Surrogate-model predictions

| compound | space group | system | method | remark | transition level above valence band (0/-1) [eV] |
|---|---|---|---|---|---|
| 4H-SiC | P63mc | F on C's site next to interstitial Cl | ML-estimated HSE06 | shallow levels aren't counted | 2.97 |